Output of a DFT surrogate.

Crystal & Symmetry & Functional & Remark & Result \\
\hline
orthorhombic BaPd(010)/chalcopyrite AgInTe₂(110) interface & - & ML-r2SCAN+rVV10 & this method failed a lab check & interfacial work of separation 1.11 J/m² \\
Tl3CoCu2SnF13 & P-1 & ML-r2SCAN+U & - & CBM effective mass 10.5 m_0 \\